Output of a DFT surrogate for possibly hypothetical materials (not calculations)

Within an ML model of the study of a defect (r²SCAN, against HSE06's band edges), vanadium substituting for Li in monoclinic Li2CdSiSe2S2 (space group C2) (remark: further charges may be stable) is found to have a defect formation energy for a midgap Fermi level, minimized over the allowed atomic chemical potentials of 1.31 eV.
Within ML-r²SCAN with HSE06 band edges, F on S's site in Bi3Ga5S12 (space group C2/m) (in the growth that favours it most) (remark: further charges may be stable) is found to have a ΔH_f (E_F = E_VBM + E_g/2) of 0.19 eV.
N_Te in tetragonal AgCuZnSnTe4 (space group I-4) (growth conditions giving the lowest defect formation energy) was studied in ML-r²SCAN+rVV10 with HSE06 band edges (remark: further charges may be stable), where its ΔH_f (E_F = E_VBM + E_g/2) equals 3.09 eV.
W_Sn in rhombohedral titanium tin tungsten oxide TiSnWO7 (space group R-3m) (growth conditions giving the lowest defect formation energy) was studied in ML-r²SCAN with HSE06 band edges (remark: further charges may be stable), where its ΔH_f (E_F = E_VBM + E_g/2) equals -1.09 eV.
Within an ML model of the study of a defect (r²SCAN+rVV10, against HSE06's band edges, with one trapped carrier's self-interaction removed), Cu_i in monoclinic sodium thallium silver oxide Na3TlAg2O6 (space group C2/m) (remark: further charges may be stable) is found to have a defect formation energy for a midgap Fermi level, minimized over the allowed atomic chemical potentials of 1.54 eV.
Within an ML model of the study of a defect (r²SCAN+rVV10, against HSE06's band edges), Tl_i in monoclinic magnesium mercury telluride MgHg2Te3 (space group Cc) (remark: further charges may be stable) is found to have a defect formation energy for a midgap Fermi level, minimized over the allowed atomic chemical potentials of 0.88 eV.
F_O in monoclinic lanthanum tantalate (space group P2_1/c) (growth conditions giving the lowest defect formation energy) was studied in ML-r²SCAN with HSE06 band edges (remark: further charges may be stable), where its ΔH_f (E_F = E_VBM + E_g/2) equals -1.27 eV.
Within ML-r²SCAN+rVV10 with HSE06 band edges, N_S in monoclinic InSiS3 (space group C2/m) (growth conditions giving the lowest defect formation energy) (remark: further charges may be stable) is found to have a ΔH_f (E_F = E_VBM + E_g/2) of 1.91 eV.